A fitted model's guesses for possibly hypothetical materials:

Task: estimate the ML-DFT (r2SCAN) result for SrZrRh₄ in P3m1.
Answer: shear modulus 57 GPa

Task: estimate the ML-DFT (r2SCAN) result for LaMg₂Ag₃ in P4/mmm.
Answer: shear modulus 21 GPa

Task: estimate the ML-DFT (r2SCAN) result for V₅Zr₂Fe₄ in C2/m.
Answer: shear modulus 63 GPa

Task: estimate the ML-r2SCAN+D4 result for As₂P₄O₁₅ in P4̄.
Answer: shear modulus 46 GPa